triclinic C16H15FO4 (P-1) by ML-r2SCAN+rVV10 => gap to the next-higher conduction band 0.05 eV
hexagonal Na2V6Re2Se4O31 (P63) by ML-DFT (r2SCAN) => gap to the next-higher conduction band 0.00 eV
SnH5C2VO3 (Cc) by ML-r2SCAN+rVV10 => gap to the next-higher conduction band 0.02 eV
monoclinic C6H4BrHgBiO2 (C2/c) by ML-r2SCAN+rVV10 => gap to the next-higher conduction band 0.02 eV
monoclinic Hf3OS5 (P21/m) by ML-r2SCAN+rVV10 => gap to the next-higher conduction band 0.12 eV
triclinic SrAg2SiTeS3 (P1) by ML-DFT (r2SCAN) => gap to the next-higher conduction band 1.37 eV
cubic Zn3Cd2HgS6 (Pn-3m) by ML-r2SCAN+rVV10 => gap to the next-higher conduction band 1.28 eV
Ca2SiO4 (Fddd) by ML-DFT (r2SCAN) => gap to the next-higher conduction band 1.32 eV
monoclinic K5NaSbHBr2Cl6 (P21/c) by ML-r2SCAN+rVV10 => gap to the next-higher conduction band 0.03 eV
monoclinic Na8Tl3Br4Cl7 (P21) by ML-r2SCAN+rVV10 => gap to the next-higher conduction band 0.16 eV
monoclinic Ca12NbP3N6 (P2) by ML-DFT (r2SCAN) => gap to the next-higher conduction band 0.08 eV
K2AgIrCl6 (P-3m1) by ML-r2SCAN+rVV10 => gap to the next-higher conduction band 0.44 eV